At the ML-r2SCAN+rVV10 level, LuSe3 (2L) (remark: this method failed a lab check) shows a work of adhesion of 0.385 J m-2. At the ML-r2SCAN+rVV10 level, TcTe3F (2L) (remark: this method failed a lab check) shows a work of adhesion of 0.330 J m-2.